At the ML-r2SCAN+rVV10 level, Zr16.4P7.9Al5.3Hf3.3O67.1 glass (remark: a learned potential made the glass) shows a modulus of elasticity in tension of 106 GPa. According to an ML model of the study of adsorption in HSE06+D4 (starting from r2SCAN's structures), a (100)-oriented CeHoGe2Te2C2 surface (I-4) has a HSE06-D4 adsorption energy of NH3 of -1.17 eV. At the ML-r2SCAN+rVV10 with HSE06 band edges level, In(101) on GeO2(100) (rutile structure) shows a Schottky barrier to the conduction band of -0.34 eV. At the ML-r2SCAN+rVV10 level, Co (0001) deposited on RuO2 (110) (remark: this method failed a lab check) shows a work of separation W_sep of 2.59 J m-2. According to ML-DFT (r2SCAN), a single Ta ↔ S site swap in LiAc2TaS6 (lithium actinium tantalum sulfide) (R-3) (charge: 0) has a formation energy of a pair of neighbouring anti-site defects of 6.52 eV. At the ML-DFT (r2SCAN) level, CsAgSn2P2 (P3m1) shows a shear modulus of 21.7 GPa. According to ML-DFT (r2SCAN), non-crystalline (SiO2)0.615(Al2O3)0.282(TiO2)0.103 (remark: a learned potential made the glass) has a formation energy of -3.01 eV per atom. At the ML-r2SCAN+rVV10 with HSE06 band edges level, a Sc2S3 (001)/Ca2SnO4 (101) heterostructure shows an Ev(Sc2S3) - Ev(Ca2SnO4) of 1.87 eV. According to ML-DFT (r2SCAN), ZrO2 covered by V3Nb (remark: a learned potential made the glass) has an unrelaxed W_sep of 3.83 J m-2. At the ML-HSE06+SOC level, the interface of GaAs with InAlAs (50% In) on a (001) InP substrate (remark: this method failed a lab check) shows an Ec(In0.5Al0.5As) - Ec(GaAs) of 0.29 eV. According to ML-r2SCAN+rVV10, Sn2BiTe2 (R3m) has a predicted E_gap of 0.00 eV. According to ML-r2SCAN, without spin-orbit coupling, over all directions, Ag2GaBSe4 (I-4) has an average electron effective mass of 0.146 m_e. According to ML-DFT (r2SCAN), a dilute Mo dopant in face-centered tetragonal In has an enthalpy of solution from the pure element of 2.15 eV. At the ML-DFT (r2SCAN) level, HfO2 covered by Pd3Ag (remark: a learned potential made the glass) shows an unrelaxed W_sep of 1.10 J m-2. According to ML-hybrid DFT (HSE06), CrCoAg4F11 (chromium cobalt silver fluoride) (C2/m) has a predicted E_gap of 0.07 eV. At the ML-DFT (r2SCAN) level, the (0001) facet of K4ZnP2 (potassium zinc phosphide) (R-3m) shows a VBM depth below vacuum of 2.47 eV. At the ML-DFT (r2SCAN) level, HfO2 covered by MgZn, with 2 O/nm² at the interface (remark: a learned potential made the glass) shows an unrelaxed W_sep of 2.83 J m-2. At the ML-hybrid DFT (HSE06) level, Lu2Si3O3N4 (P-421m) shows a clamped-ion dielectric permittivity ε(∞) of 4.03. At the ML-DFT (r2SCAN) level, a neutral Si-site vacancy (VSi) in CaMg2Si2 (calcium magnesium silicide) (I4/mmm) (Si-rich) shows a formation energy of 1.27 eV. According to ML-DFT (r2SCAN), HfO2 covered by Ca3Ni (remark: a learned potential made the glass; this method failed a lab check) has an effective workfunction Φ_eff of 3.25 eV. According to ML-r2SCAN+rVV10, Al15.8Si12.4B9.4O62.5 glass (remark: a learned potential made the glass) has a mass density of 2.41 g/cc. According to ML-DFT (r2SCAN), Sr2Ca2Zn3Ni3Ru2 (R-3m) has an electron-phonon resistivity at 300 K of 33.6 micro-ohm cm. According to ML-r2SCAN+rVV10, Sr40Sb25Cl2F3 (Pnma) has an average electron effective mass of 0.79 m_e. At the ML model of the study of adsorption in HSE06+D4 (starting from r2SCAN's structures) level, the (0001) facet of Zr2NbN (zirconium niobium nitride) (P63/mmc) shows an E_ads(O) from HSE06+D4 of -3.63 eV. At the ML-r2SCAN+rVV10 level, the CaO2 (001)/BaZrO3 (110) interface (remark: this method failed a lab check) shows a work of separation W_sep of 0.79 J m-2. According to ML-r2SCAN+rVV10, Rb3EuBr6 (rubidium europium bromide) (R3) has an average electron effective mass of 16.4 m_e. According to ML-DFT (r2SCAN), a neutral O-site vacancy (VO) in NaBC4O8 (Cmcm) (O-rich) has a formation energy of 3.83 eV. According to ML-DFT (r2SCAN), BaSO4 (P21/c) has a mean κ_lat at room temperature with no phonon–isotope scattering (r2SCAN phonon BTE) of 1.25 W/(m K). According to ML-HSE06+SOC, the interface of In0.125Al0.75Ga0.125N with AlGaN (50% Al) on a (0001) GaN substrate (remark: this method failed a lab check) has an Ev(In0.125Al0.75Ga0.125N) - Ev(Al0.5Ga0.5N) of -0.06 eV. According to ML-r2SCAN, quasi-harmonic to first order, LuMoP3 (lutetium molybdenum phosphide) (Cm) has a mean linear thermal expansion coefficient at room temperature from r2SCAN of 7.9 10⁻⁶/K. At the ML-HSE06+SOC level, the interface of AlSb with GaAsP (81.25% P) on a (110) Cd0.875Mg0.125Se substrate (remark: this method failed a lab check) shows an Ev(AlSb) - Ev(GaAs0.1875P0.8125) of 0.18 eV. At the ML-r2SCAN+rVV10 level, CaCTeH glass (atomic ratio Ca:C:Te:H = 4:10:77:9, 2.371 g/cm3) (remark: a learned potential made the glass) shows a formation energy of 0.16 eV per atom.